Properties predicted by machine learning for materials that may not exist.

With ML-r2SCAN+rVV10, we obtain for WO(P2O7) [C2/m] a formation energy with SOC of -2.36 eV/atom.
With ML-PBEsol+U, we obtain for Sc2RuS5 [P2_1/c] an integrated molar absorption coefficient of the strongest IR band of 837 km/mol.